Surrogate-model predictions

Co2MnSi(111)/BaS3(101) by ML-estimated r²SCAN+rVV10 (remark: this method failed a lab check: work of separation) -> work of separation 2.32 J/m2
film of RuAl(110) on TaSi2(10−11) by ML-estimated r²SCAN+rVV10 (remark: this method has passed no lab check, and failed one on pairs that react) -> work of separation 4.29 J/m2
P42/mnm MoO2(100) on Ibam SiS2(100) by ML-estimated r²SCAN+rVV10 (remark: this method failed a lab check: work of separation) -> work of separation 0.21 J/m2
Al(111) on Ta2B(101) (CuAl2 structure) by ML-estimated r²SCAN+rVV10 (remark: this method has passed no lab check, and failed one on pairs that react) -> work of separation 3.69 J/m2
LaH2(110)/Co2Al9(101) by ML-estimated r²SCAN+rVV10 -> work of separation 1.82 J/m2
Os(10-10)/MgS(100) by ML-estimated r²SCAN+rVV10 (remark: this method failed a lab check: work of separation) -> work of separation 1.38 J/m2
VNi3(001)/BaSnF6(01-12) by ML-estimated r²SCAN+rVV10 (remark: this method failed a lab check: work of separation) -> work of separation 1 J/m2
TiAl3(001)/TiSi2(010) [Cmcm] by ML-estimated r²SCAN+rVV10 -> work of separation 3.62 J/m2
NiAl(110)/Li3TaO4(001) by ML-estimated r²SCAN+rVV10 (remark: this method failed a lab check: work of separation) -> work of separation 1.03 J/m2
Nb3Au(111)/MnPt(110) by ML-estimated r²SCAN+rVV10 -> work of separation 3.7 J/m2
KLaO2(0001)/BaAgSb(10-12) by ML-estimated r²SCAN+rVV10 -> work of separation 0.26 J/m2
P42/mnm IrO2(101) on P63/mmc Os(0001) by ML-estimated r²SCAN+rVV10 -> work of separation 3.36 J/m2
VB(111)/Pd7Se4(010) by ML-estimated r²SCAN+rVV10 -> work of separation 3.03 J/m2
Fd-3m LaMg2(110) on P63/mmc Tb(0001) by ML-estimated r²SCAN+rVV10 -> work of separation 2.09 J/m2
PdCoO2(01-12)/ZnTe(110) by ML-estimated r²SCAN+rVV10 (remark: this method failed a lab check: work of separation) -> work of separation 0.95 J/m2
Mo2C(010)/Rh2O3(010) by ML-estimated r²SCAN+rVV10 (remark: this method failed a lab check: work of separation) -> work of separation 4.11 J/m2
monoclinic MoO2(10-1)/rhombohedral LaAlO3(0001) by ML-estimated r²SCAN+rVV10 (remark: this method failed a lab check: work of separation) -> work of separation 1.18 J/m2
R-3m PtCoO2(0001) on C2/m CuAl(10-1) by ML-estimated r²SCAN+rVV10 -> work of separation 5.53 J/m2
NiAl(110)/BaBr2(001) by ML-estimated r²SCAN+rVV10 (remark: this method failed a lab check: work of separation) -> work of separation 0.39 J/m2
C2/m TaSb2(001) on P42/mnm MgF2(100) by ML-estimated r²SCAN+rVV10 (remark: this method failed a lab check: work of separation) -> work of separation 0.61 J/m2
film of Ni(001) on HfGeO4(112) by ML-estimated r²SCAN+rVV10 (remark: this method failed a lab check: a work of adhesion's change between two substrates) -> work of separation 2.19 J/m2
Sn(110)/Cr3C(011) by ML-estimated r²SCAN+rVV10 -> work of separation 2.99 J/m2
Ge2Sb2Te5(0001)/V2O5(001) by ML-estimated r²SCAN+rVV10 -> work of separation 0.37 J/m2
Pm-3m NbRh3(111) on Fm-3m Ir(100) by ML-estimated r²SCAN+rVV10 -> work of separation 5.58 J/m2